Q: What does ML-hybrid DFT (HSE06) give for Al on Mg's site in MgCdTe2 [R3m] (remark: further charges may be stable)?
A: The transition level above valence band (+1/0) is 2.21 eV.

Q: What does ML-DFT (r2SCAN) give for the interface between Hf3Al and amorphous SiO2 (remark: a learned potential made the glass)?
A: The unrelaxed work of separation is 2.62 J/m².

Q: What does ML-r2SCAN+rVV10 with HSE06 band edges give for cubic LiBr(100) with a tetragonal Ba2OTe(001) overlayer, coincidence cell 2?
A: The valence offset (film less substrate) is 2.13 eV.

Task: estimate the ML-r2SCAN+rVV10 result for a Ni(111) contact to 1L-MoS2.
Answer: unrelaxed work of separation 1.46 J/m²

Task: estimate the ML-DFT (r2SCAN) result for Ag1 Ba8 Mg2 Pt1 [P2/m].
Answer: plasma frequency 1.71 eV

Task: estimate the ML-r2SCAN+rVV10 result for non-crystalline Zn0.37Si0.29Ga0.19Al0.15O1.46 (remark: a learned potential made the glass).
Answer: Young's modulus 89 GPa

Task: estimate the ML-r2SCAN with HSE06 band edges result for magnesium substituting for arsenic in As1 In3 S3 [R3m] (optimal growth conditions for forming the defect) (remark: further charges may be stable).
Answer: formation energy with Fermi level in mid gap 1.35 eV

Task: estimate the ML-r2SCAN+rVV10 result for the (101) facet of Ba2 S1 Se2 Sr1 [P-4m2].
Answer: ionization energy 4.50 eV